## Mg2SiPd (110) in Fm-3m, cubic
ML-RPBE results
N adsorption energy (RPBE): -0.46 eV

## RuAl(110)/X1 oxyorthosilicate-type La2SiO5(−101)
ML-r²SCAN+rVV10 results
remark: this method failed a lab check
interface separation energy: 1.17 J/m^2

## amorphous SiO2/HfO2 stack with an oxide layer whose cations are 75% tungsten and 25% rubidium
ML-r2SCAN meta-GGA results
remark: a learned potential made the glass; this method failed a lab check; the HfO2 is largely crystalline
change in threshold voltage: -0.877 V

## Pd(SO3)2 in P21/c
ML-r2SCAN meta-GGA results
hole effective mass: 4.2 m₀

## ScZr4N5 in C2/m, monoclinic
ML-r2SCAN meta-GGA results
bulk modulus K: 255 GPa

## TiN(100) [Fm-3m]/Mg2Ge(110) [Fm-3m] interface
ML-r²SCAN+rVV10 with HSE06 band edges results
remark: this method failed a lab check
n-type Schottky barrier height: 0.14 eV

## Ca12SnGe5O24 (10-1) in P1, triclinic
ML-r2SCAN meta-GGA results
surface formation energy: 0.98 J/m^2

## Si0.6875Ge0.3125/Si0.875Ge0.09375Sn0.03125 on Si0.25Ge0.75(001)
ML-HSE06 + spin-orbit coupling results
remark: this method failed a lab check
conduction band offset of Si0.875Ge0.09375Sn0.03125 with respect to Si0.6875Ge0.3125: -0.12 eV

## ZnTe/InAs0.4375P0.5625 on InP(110)
ML-HSE06 + spin-orbit coupling results
remark: this method failed a lab check
conduction band offset of InAs0.4375P0.5625 with respect to ZnTe: -1.24 eV

## Mg2Zn3SeS4 in I-4m2, Li on Mg's site
ML-r²SCAN with HSE06 band edges results
remark: further charges may be stable
(0/-1) CTL above the VBM: 0.79 eV

## FrK2MgCu2F9 in P-1, triclinic
ML-r2SCAN meta-GGA results
hole effective mass: 10.7 m₀

## LaS in contact with AlN(000-1)
ML-r²SCAN with HSE06 band edges results
remark: this method failed a lab check
n-type Schottky barrier height: 2.81 eV

## PrTe2Se in Cmcm, orthorhombic
ML-r²SCAN+rVV10 results
plasma frequency ωp: 6.47 eV

## Ta4AsC3 in P63/mmc, (10-12) surface
ML-DFT (PBEsol) results
electron work function: 3.92 eV

## Lu2V2O7 in P1, triclinic
ML-r²SCAN+U results
enthalpy of formation: -3.18 eV atom⁻¹

## MnCoP4 in P21/m, monoclinic
ML-r²SCAN+rVV10 results
predicted E_gap: 0.00 eV

## BaMg2Si2 in I4/mmm, tetragonal
ML-r²SCAN+rVV10 results
bulk modulus K: 54 GPa

## amorphous Si38Y37Al25 oxide
ML-HSE06 hybrid DFT results
remark: a learned potential made the glass
predicted electronic gap counting tail states: 5.64 eV

## Sc5Co4In in P4/mmm, tetragonal
ML-r2SCAN meta-GGA results
bulk modulus K: 91 GPa

## Rb2Rh2NpS6 in C2/m, interstitial H
an ML model of the study of a defect (r²SCAN+rVV10, against HSE06's band edges) results
remark: further charges may be stable
defect formation energy for a midgap Fermi level, minimized over the allowed atomic chemical potentials: 1.34 eV

## Cs28La5AlSi21 in P63/mmc, hexagonal
ML-r2SCAN meta-GGA results
modulus of rigidity: 8.3 GPa

## CsNb2ReHg4O13 in Pc, monoclinic, Nb_{i} defect
ML-HSE06 hybrid DFT results
remark: further charges may be stable
(0/-1) CTL above the VBM: 2.84 eV

## crystalline IrMo/ZrO2 interface
ML-r2SCAN meta-GGA results
remark: a learned potential made the glass; this method failed a lab check
WF_eff: 4.37 eV

## ZrMg2As2 (0001) in P-3m1, trigonal
ML-r2SCAN meta-GGA results
surface formation energy: 0.54 J/m^2